Machine-learning estimates, not calculations

Task: estimate the ML-estimated r2SCAN+rVV10 result for a Nb(110) coating on CoSi$_{2}$(111) (remark: this method has passed no lab check, and failed one on pairs that react).
Answer: work of interfacial separation per unit area 4.07 J m⁻²

Task: estimate the ML-estimated r2SCAN+rVV10 result for the NbB(111)/YZn(100) interface.
Answer: interface separation energy 3.32 J m⁻²

Task: estimate the ML-estimated r2SCAN+rVV10 result for P6422 TaSi2(10-10) on P63/mmc Pt2Si3(0001).
Answer: interface separation energy 3.21 J m⁻²

Q: What does ML-estimated r2SCAN+rVV10 give for the PrHg(100)/CaO(100) interface (remark: this method failed a lab check: work of separation)?
A: The interface separation energy is 0.92 J m⁻².

Q: What does ML-estimated r2SCAN+rVV10 give for Os(0001) on PbWO4(101) (scheelite structure) (remark: this method failed a lab check: a work of adhesion's change between two substrates)?
A: The work of interfacial separation per unit area is 0.88 J m⁻².

Task: estimate the ML-estimated r2SCAN+rVV10 result for P6422 TaSi2(10-11) on Fm-3m BaSe(100) (remark: this method failed a lab check: work of separation).
Answer: interface separation energy 0.73 J m⁻²

Task: estimate the ML-estimated r2SCAN+rVV10 result for the RbDyO$_{2}$(10$\bar{1}$4)/MgAl$_{2}$Se$_{4}$(0001) interface.
Answer: interface separation energy 0.33 J m⁻²

Q: What does ML-estimated r2SCAN+rVV10 give for the Rh(111)/NaH(100) interface (remark: this method failed a lab check: work of separation)?
A: The interface separation energy is 1.32 J m⁻².

Task: estimate the ML-estimated r2SCAN+rVV10 result for the SiC(110) (F$\bar{4}$3m)/Sc$_{2}$O$_{2}$S(0001) interface.
Answer: interface separation energy 2.28 J m⁻²

Q: What does ML-estimated r2SCAN+rVV10 give for Pb(001) on Al-ended Ti2AlC(0001) (211 MAX structure) (remark: this method has passed no lab check, and failed one on pairs that react)?
A: The work of interfacial separation per unit area is 1.16 J m⁻².

Task: estimate the ML-estimated r2SCAN+rVV10 result for Fm-3m PtIn2(111) on P6422 TaSi2(10-10).
Answer: interface separation energy 2.16 J m⁻²

Q: What does ML-estimated r2SCAN+rVV10 give for Pm-3m MgPd(110) on P21/m TaSe3(10-1)?
A: The interface separation energy is 0.8 J m⁻².

Q: What does ML-estimated r2SCAN+rVV10 give for the AgInTe$_{2}$(110)/As$_{2}$Te$_{3}$(001) interface?
A: The interface separation energy is 0.33 J m⁻².

Q: What does ML-estimated r2SCAN+rVV10 give for P4/mmm NbRu(101) on I4/m Nb5Te4(100)?
A: The interface separation energy is 1.47 J m⁻².

Q: What does ML-estimated r2SCAN+rVV10 give for the ZnIn$_{2}$Te$_{4}$(100)/BaS(100) interface?
A: The interface separation energy is 0.34 J m⁻².

Q: What does ML-estimated r2SCAN+rVV10 give for a Be(0001) coating on HfSiO$_{4}$(101) (remark: this method failed a lab check: a work of adhesion's change between two substrates)?
A: The work of interfacial separation per unit area is 0.99 J m⁻².

Task: estimate the ML-estimated r2SCAN+rVV10 result for P-3m1 Sc2C(0001) on Pm-3m TmAu(110).
Answer: interface separation energy 2.37 J m⁻²

Q: What does ML-estimated r2SCAN+rVV10 give for a Cr(110) coating on Si-ended Mo$_{3}$Si(110) (remark: this method has passed no lab check, and failed one on pairs that react)?
A: The work of interfacial separation per unit area is 4.29 J m⁻².

Task: estimate the ML-estimated r2SCAN+rVV10 result for the ScRh$_{3}$(100)/hexagonal GaN(10$\bar{1}$0) interface (remark: this method failed a lab check: work of separation).
Answer: interface separation energy 2.81 J m⁻²

Task: estimate the ML-estimated r2SCAN+rVV10 result for P21/c MoO2(10-1) on P-3m1 Ta2C(01-11).
Answer: interface separation energy 3.03 J m⁻²

Q: What does ML-estimated r2SCAN+rVV10 give for Fm-3m Fe3Al(100) on Fm-3m YP(100)?
A: The interface separation energy is 2.61 J m⁻².

Task: estimate the ML-estimated r2SCAN+rVV10 result for P4/nmm AcOCl(001) on I-4 ZnIn2Se4(100).
Answer: interface separation energy 0.38 J m⁻²

Task: estimate the ML-estimated r2SCAN+rVV10 result for Im-3m Mo(110) on P42/m PdS(101) (remark: this method failed a lab check: work of separation).
Answer: interface separation energy 3.35 J m⁻²

Q: What does ML-estimated r2SCAN+rVV10 give for Pmmn Cu3Sn(100) on Pnma SrCaSi(001) (remark: this method failed a lab check: work of separation)?
A: The interface separation energy is 1.55 J m⁻².

Q: What does ML-estimated r2SCAN+rVV10 give for P-3m1 Sb2Te(0001) on I4/mcm Ta2Ni(110)?
A: The interface separation energy is 2.88 J m⁻².

Task: estimate the ML-estimated r2SCAN+rVV10 result for Cmcm Pd3S(110) on Im-3m Ta(110).
Answer: interface separation energy 4.64 J m⁻²

Q: What does ML-estimated r2SCAN+rVV10 give for the NiSb(10$\bar{1}$1)/InGaAs$_{2}$(100) [zincblende (110)] interface (remark: this method failed a lab check: work of separation)?
A: The interface separation energy is 1.39 J m⁻².

Task: estimate the ML-estimated r2SCAN+rVV10 result for the Cu$_{3}$Au(110)/Ba$_{2}$ZrO$_{4}$(110) interface (remark: this method failed a lab check: work of separation).
Answer: interface separation energy 1.12 J m⁻²

Task: estimate the ML-estimated r2SCAN+rVV10 result for P63/mmc Hf(0001) on Pm-3m Cu3Au(100).
Answer: interface separation energy 4.19 J m⁻²

Q: What does ML-estimated r2SCAN+rVV10 give for a K(110) coating on ScB$_{2}$(10$\bar{1}$1) (remark: this method has passed no lab check, and failed one on pairs that react)?
A: The work of interfacial separation per unit area is 0.86 J m⁻².

Q: What does ML-estimated r2SCAN+rVV10 give for Pnnm InS(010) on Pm-3m Na3OCl(110)?
A: The interface separation energy is 0.5 J m⁻².

Q: What does ML-estimated r2SCAN+rVV10 give for P-31c Ti3O(0001) on Im-3m Li(111)?
A: The interface separation energy is 2.41 J m⁻².